Estimates for ideal, clean interfaces

ML-estimated r²SCAN+rVV10 gives a Ta₂C (101̄0)/GdNbO₄ (110) junction (remark: this method failed a lab check: work of separation) a work of separation of 2.23 J/m².
ML-estimated r²SCAN+rVV10 predicts that a Dy (101̄0)/TiO₂ (112) [I4₁/amd] junction (remark: this method failed a lab check: work of separation) has a work of separation of 2.71 J/m².
ML-estimated r²SCAN+rVV10 predicts that a HoRh (111)/NdOCl (001) junction (remark: this method failed a lab check: work of separation) has a work of separation of 0.77 J/m².
ML-estimated r²SCAN+rVV10 predicts that a trigonal La₂O₃ (011̄1)/ZnGeN₂ (010) junction has a work of separation of 1.44 J/m².
ML-estimated r²SCAN+rVV10 gives a Ti₂InN (101̄0)/TiB₂ (101̄1) junction a work of separation of 2.02 J/m².
ML-estimated r²SCAN+rVV10 predicts that P-3m1 Zr5Te6(10-11) on P-3m1 Ag2F(01-11) has a work of separation of 1.26 J/m².
ML-estimated r²SCAN+rVV10 gives Fm-3m Pd(111) on C2/c Ta6S(10-1) a work of separation of 4.47 J/m².
ML-estimated r²SCAN+rVV10 predicts that a Ta (110)/hexagonal NbN (101̄1) junction has a work of separation of 4.6 J/m².
ML-estimated r²SCAN+rVV10 predicts that an Ag (100)/Sn (100) junction has a work of separation of 1.6 J/m².
ML-estimated r²SCAN+rVV10 predicts that an AcH₂ (110)/BaZnF₄ (010) junction (remark: this method failed a lab check: work of separation) has a work of separation of 1.25 J/m².
ML-estimated r²SCAN+rVV10 gives I41/amd TiO2(101) on Ama2 Sr2GeSe4(010) a work of separation of 0.72 J/m².
ML-estimated r²SCAN+rVV10 predicts that a Cu (110)/BaBiO₃ (010) junction (remark: this method failed a lab check: work of separation) has a work of separation of 1.99 J/m².